Machine-learning estimates, not calculations

Formula  Theory  Remark  Result
δ-TaNi3(010) deposited on rhombohedral Tl2O(0001)  ML-predicted r2SCAN+rVV10  this method failed a lab check: work of separation  work of separation (WoS) 1.79 J/m2
tetragonal SnO2(110) deposited on cubic BP(100)  ML-predicted r2SCAN+rVV10  -  work of separation (WoS) 2.94 J/m2
Fd-3m MgCu2(100) on Pm-3m SmRh(100)  ML-predicted r2SCAN+rVV10  -  work of separation (WoS) 3.56 J/m2
tetragonal Nb4O5(201) deposited on cubic Ba3SnO(111)  ML-predicted r2SCAN+rVV10  -  work of separation (WoS) 1.67 J/m2
bct In(001) deposited on hexagonal Zr(10-10)  ML-predicted r2SCAN+rVV10  -  work of separation (WoS) 2.51 J/m2
hexagonal NbN(10-11) deposited on cubic C(111)  ML-predicted r2SCAN+rVV10  this method failed a lab check: work of separation  work of separation (WoS) 5.33 J/m2
orthorhombic NiSi(001) deposited on tetragonal Ta2B(101)  ML-predicted r2SCAN+rVV10  -  work of separation (WoS) 4.58 J/m2
orthorhombic V2B3(010) deposited on tetragonal Hf2Si(001)  ML-predicted r2SCAN+rVV10  -  work of separation (WoS) 5.2 J/m2
Fm-3m Co(100) on F-43m GaSb(100)  ML-predicted r2SCAN+rVV10  this method failed a lab check: work of separation  work of separation (WoS) 2.26 J/m2
orthorhombic Ru2Si(001) deposited on cubic LaB6(111)  ML-predicted r2SCAN+rVV10  -  work of separation (WoS) 2.72 J/m2
rhombohedral NaTlO2(10-14) deposited on cubic CoAl2O4(110)  ML-predicted r2SCAN+rVV10  -  work of separation (WoS) 1.12 J/m2
tetragonal Pd4S(110) deposited on hexagonal V2AlC(0001)  ML-predicted r2SCAN+rVV10  -  work of separation (WoS) 4.94 J/m2
anosovite-type Ta3N5(001) deposited on orthorhombic Ca2Ga2O5(010)  ML-predicted r2SCAN+rVV10  -  work of separation (WoS) 1.87 J/m2
tetragonal TaP(001) deposited on bct In(101)  ML-predicted r2SCAN+rVV10  -  work of separation (WoS) 3.21 J/m2
tetragonal Sn(110) deposited on orthorhombic YGe3(010)  ML-predicted r2SCAN+rVV10  -  work of separation (WoS) 1.84 J/m2
Au(111) in contact with Si-terminated Mo3Si(110)  ML-predicted r2SCAN+rVV10  this method has passed no lab check, and failed one on pairs that react  interfacial cleavage energy 2.59 J/m2
tetragonal NbRu(110) deposited on tetragonal FePt(101)  ML-predicted r2SCAN+rVV10  -  work of separation (WoS) 4.48 J/m2
orthorhombic MoO3(100) deposited on monoclinic LaTaO4(100)  ML-predicted r2SCAN+rVV10  -  work of separation (WoS) 0.56 J/m2
monoclinic Zn3Mo2O9(001) deposited on cubic C(110)  ML-predicted r2SCAN+rVV10  -  work of separation (WoS) 1.4 J/m2
cubic BaSnO3(100) deposited on hexagonal YSF(10-10)  ML-predicted r2SCAN+rVV10  -  work of separation (WoS) 0.81 J/m2
I-4 Ni3P(101) on Pm-3m HfRu(110)  ML-predicted r2SCAN+rVV10  -  work of separation (WoS) 4.18 J/m2
α-Tl(10-11) deposited on hexagonal CaAgAs(0001)  ML-predicted r2SCAN+rVV10  this method failed a lab check: work of separation  work of separation (WoS) 0.78 J/m2
hexagonal YCu5(10-10) deposited on face-centered cubic Al(100)  ML-predicted r2SCAN+rVV10  -  work of separation (WoS) 2.68 J/m2
Pnma PdGe(011) on P4/mmm Sr2Nb5O9(001)  ML-predicted r2SCAN+rVV10  -  work of separation (WoS) 1.27 J/m2
TiAl3-type NbGa3(112) deposited on cubic LiBr(100)  ML-predicted r2SCAN+rVV10  this method failed a lab check: work of separation  work of separation (WoS) 0.44 J/m2
Fm-3m Ac(110) on I4/mmm In(110)  ML-predicted r2SCAN+rVV10  -  work of separation (WoS) 2.03 J/m2
Cmcm Sr3Sn2O7(100) on R-3m CuAlO2(01-12)  ML-predicted r2SCAN+rVV10  -  work of separation (WoS) 1.05 J/m2
orthorhombic Cu2SnTe3(121) deposited on MgCu2-type NdPt2(111)  ML-predicted r2SCAN+rVV10  -  work of separation (WoS) 2.35 J/m2
α-Tl(0001) deposited on cubic RuTe2(111)  ML-predicted r2SCAN+rVV10  this method failed a lab check: work of separation  work of separation (WoS) 1.08 J/m2
Pm-3m YMg(110) on Pnma BaCu2Se2(001)  ML-predicted r2SCAN+rVV10  this method failed a lab check: work of separation  work of separation (WoS) 2.51 J/m2
hexagonal Ta3AlC2(0001) deposited on trigonal ZrTe2(0001)  ML-predicted r2SCAN+rVV10  -  work of separation (WoS) 1.69 J/m2
cubic V3Sb(110) deposited on hexagonal SrAs(10-10)  ML-predicted r2SCAN+rVV10  this method failed a lab check: work of separation  work of separation (WoS) 2.56 J/m2